Estimates from a network trained on simulations for materials that may not exist (not first-principles results).

ML-r2SCAN+rVV10 predicts that amorphous 59SiO₂–24TiO₂–17PbO (mol%) (remark: a learned potential made the glass) has a ρ of 3.63 g/cm³. ML-r2SCAN+rVV10 gives amorphous Sb67Hf9Te24 (remark: a learned potential made the glass) a ρ of 6.46 g/cm³. ML-r2SCAN+rVV10 predicts that a-B₈Se₉₂ (remark: a learned potential made the glass) has a ρ of 4.05 g/cm³. ML-r2SCAN+rVV10 predicts that amorphous 98.5SnO₂–1.5Nb₂O₅ (mol%) (remark: a learned potential made the glass) has a ρ of 6.50 g/cm³. ML-r2SCAN+rVV10 gives a-Si₂₈Ge₃₁Se₄₁ (remark: a learned potential made the glass) a ρ of 4.02 g/cm³. ML-r2SCAN+rVV10 gives amorphous 60Y₂O₃–40SiO₂ (mol%) (remark: a learned potential made the glass) a ρ of 4.62 g/cm³. ML-DFT (r2SCAN) gives amorphous Ta₆₀W₄₀ alloy (remark: a learned potential made the glass) a ρ of 16.41 g/cm³. ML-r2SCAN+rVV10 gives amorphous 75TeO₂–19SrO–6HfO₂ (mol%) (remark: a learned potential made the glass) a ρ of 5.52 g/cm³. ML-r2SCAN+rVV10 gives amorphous 57HfO₂–43PbO (mol%) (remark: a learned potential made the glass) a ρ of 8.84 g/cm³. ML-r2SCAN+rVV10 predicts that a-Al₀.₄₇P₀.₂₉Hf₀.₂₄O₁.₆₁₁N₀.₁₉₉ (remark: a learned potential made the glass) has a ρ of 4.60 g/cm³. ML-r2SCAN+rVV10 predicts that amorphous 37.9Al₂O₃–29GeO₂–16.6MgO–16.6SiO₂ (mol%) (remark: a learned potential made the glass) has a ρ of 3.40 g/cm³. ML-r2SCAN+rVV10 predicts that amorphous Hf32.3Zr5.3O36.8N25.6 (remark: a learned potential made the glass) has a ρ of 9.43 g/cm³. ML-r2SCAN+rVV10 predicts that amorphous Zr17.8Al14.8Pb9.6Y1.3O31.1N25.5 (remark: a learned potential made the glass) has a ρ of 5.54 g/cm³. ML-r2SCAN+rVV10 gives amorphous 61In₂O₃–15.2Y₂O₃–14.3Ga₂O₃–9.5SiO₂ (mol%) (remark: a learned potential made the glass) a ρ of 6.18 g/cm³. ML-r2SCAN+rVV10 gives amorphous 50.9Al₂O₃–34.3Sc₂O₃–14.8SiO₂ (mol%) (remark: a learned potential made the glass) a ρ of 3.32 g/cm³. ML-r2SCAN+rVV10 gives amorphous Sn80Mg13Ga7 oxide (remark: a learned potential made the glass) a ρ of 6.21 g/cm³. ML-r2SCAN+rVV10 gives amorphous 63.9Ta₂O₅–36.1TiO₂ (mol%) (remark: a learned potential made the glass) a ρ of 6.92 g/cm³. ML-r2SCAN+rVV10 gives amorphous Al72Sr17Si6Hf5 oxide (remark: a learned potential made the glass) a ρ of 3.67 g/cm³. ML-DFT (r2SCAN) gives amorphous Mg₆₈B₁₁Hf₁₄Co₇ alloy (remark: a learned potential made the glass) a ρ of 3.80 g/cm³. ML-r2SCAN+rVV10 predicts that a-Sb₆₁Ag₃₉ (remark: a learned potential made the glass) has a ρ of 7.56 g/cm³. ML-r2SCAN+rVV10 predicts that a-Al₀.₉₃Y₀.₀₇O₁.₁₁N₀.₂₆ (remark: a learned potential made the glass) has a ρ of 3.31 g/cm³. ML-r2SCAN+rVV10 predicts that amorphous Ta71Zr24Ti5 oxide (remark: a learned potential made the glass) has a ρ of 7.04 g/cm³. ML-r2SCAN+rVV10 gives amorphous La48Zr41Al11 oxide (remark: a learned potential made the glass) a ρ of 5.67 g/cm³. ML-r2SCAN+rVV10 gives amorphous 42.5Al₂O₃–42.5TiO₂–15Ta₂O₅ (mol%) (remark: a learned potential made the glass) a ρ of 4.64 g/cm³. ML-r2SCAN+rVV10 gives a-Ba₂₈S₇₂ (remark: a learned potential made the glass) a ρ of 3.99 g/cm³. ML-r2SCAN+rVV10 gives a-Ge₃₀S₇₀ (remark: a learned potential made the glass) a ρ of 2.57 g/cm³. ML-r2SCAN+rVV10 gives amorphous 73SiO₂–27GeO₂ (mol%) (remark: a learned potential made the glass) a ρ of 2.62 g/cm³. ML-r2SCAN+rVV10 predicts that amorphous B37Mg24Si23P16 oxide (remark: a learned potential made the glass) has a ρ of 2.34 g/cm³. ML-DFT (r2SCAN) predicts that amorphous W57Y43 (remark: a learned potential made the glass) has a ρ of 10.44 g/cm³. ML-r2SCAN+rVV10 gives amorphous Ta58Lu42 oxide (remark: a learned potential made the glass) a ρ of 8.48 g/cm³. ML-r2SCAN+rVV10 predicts that amorphous H47Zr39Hf14 oxide (remark: a learned potential made the glass) has a ρ of 5.62 g/cm³. ML-r2SCAN+rVV10 gives amorphous Al48Te47Zr5 oxide (remark: a learned potential made the glass) a ρ of 4.56 g/cm³.